At the ML-r²SCAN+rVV10 with HSE06 band edges level, monolayer Bi2Te3 on Ta(100) (remark: this method failed a lab check) shows a Schottky barrier Φ_n of -0.54 eV.
At the ML-r²SCAN+rVV10 with HSE06 band edges level, monolayer GeSe on Zn(0001) (remark: this method failed a lab check) shows a Schottky barrier Φ_n of 0.81 eV.
At the ML-r²SCAN+rVV10 with HSE06 band edges level, ML phosphorene/VS₂ (remark: this method failed a lab check) shows a Schottky barrier Φ_n of 1.28 eV.
At the ML-r²SCAN+rVV10 with HSE06 band edges level, ML MoSSe (S side down)/PdTe₂ (remark: this method failed a lab check) shows a Schottky barrier Φ_n of 0.49 eV.